Estimated by a model fitted to DFT

- hexagonal Mo2GaC(10-10) on SiC(110) (F-43m): surrogate r²SCAN+rVV10 (remark: this method failed a lab check: work of separation) work of separation 2.23 J/m²
- orthorhombic ZrGeTe4(010) on mullite-type Bi2Al4O9(010): surrogate r²SCAN+rVV10 work of separation 0.19 J/m²
- I4/mmm Ba2HfS4(001) on Immm CsS(101): surrogate r²SCAN+rVV10 work of separation 0.38 J/m²
- C40 NbGe2(10-10) on hexagonal TaSi2(10-10): surrogate r²SCAN+rVV10 work of separation 4 J/m²
- tetragonal MoO2(001) on CsCl-type YbIn(100): surrogate r²SCAN+rVV10 work of separation 2.36 J/m²
- Ta2C(01−11) covered by Be(0001): surrogate r²SCAN+rVV10 (remark: this method has passed no lab check, and failed one on pairs that react) work of separation 3.69 J/m²
- rhombohedral B6P(10-11) on cubic FeSi(110): surrogate r²SCAN+rVV10 work of separation 3.68 J/m²
- tetragonal NbP(101) on rutile RuO2(100): surrogate r²SCAN+rVV10 work of separation 3.76 J/m²
- orthorhombic YGe3(010) on cubic TlBr(110): surrogate r²SCAN+rVV10 (remark: this method failed a lab check: work of separation) work of separation 1.13 J/m²
- fcc Ag(100) on cubic CaTe(100): surrogate r²SCAN+rVV10 (remark: this method failed a lab check: work of separation) work of separation 0.84 J/m²
- fcc Pt(111) on tetragonal NbTe4(110): surrogate r²SCAN+rVV10 work of separation 1.62 J/m²
- Ir(001) on BeO(11−20) (wurtzite structure): surrogate r²SCAN+rVV10 (remark: this method failed a lab check: a work of adhesion's change between two substrates) work of separation 1.09 J/m²